Learned estimates of DFT results (not calculations)

Compound  Symmetry  Method  Remark  Result
Rb2ZrP2S6  P21  ML-r²SCAN+SOC  -  r2SCAN-calculated gap including spin-orbit effects 2.07 eV
Mg3Sc4AlPd3Rh  Pmm2  ML-r2SCAN  -  550 nm reflectance 51.6 %
Sr2PdCu intermetallic  P4/mmm, #123  ML-r2SCAN  -  Debye temperature 211 K
CoAl(110) on Sr-ended SrMoO3(001) (cubic perovskite structure)  -  ML-r²SCAN+rVV10  this method failed a lab check  Young contact angle θY 121 degrees
Ca4MgSe5 (calcium magnesium selenide)  P-3m1, #164  ML-r²SCAN+rVV10  -  V/N 24.7 Å^3/atom
Ti4Mn7Si6 (titanium manganese silicide)  Im-3m, #229  ML-r2SCAN  -  saturation magnetic polarisation Js 0.306 T
TiCoNiRh intermetallic  Pmmm, #47  ML-r2SCAN  -  C11 280 GPa
Mg3In4Bi  P42mc  ML-r2SCAN  -  cohesive energy (E_coh) 2.19 eV/atom